Surrogate-model predictions

Calculations on an In atom occupying an Al lattice site adjacent to a W atom occupying an Al lattice site (In_Al–W_Al) in alpha-Al2O3 in R-3c with estimated HSE yield a binding energy (positive if they attract) (In_Al(0) + W_Al(-2) → In_Al–W_Al(-2)) of 0.44 eV.

With surrogate HSE, we obtain for interstitial Sn (Sn_i) diffusion in zinc-blende ZnSe (q=+1) a migration barrier of 0.89 eV.

With surrogate HSE, we obtain for Ti on Sn's site next to a vacancy of O in rutile SnO2 in P42/mnm a binding energy (positive if they attract) (Ti_Sn(0) + v_O(0) → Ti_Sn–v_O(0)) of 0.01 eV.

With estimated HSE, we obtain for Sc on In's site next to interstitial Cu in zinc-blende InP in F-43m a binding energy (positive if they attract) (between neutral defects) of 0.11 eV.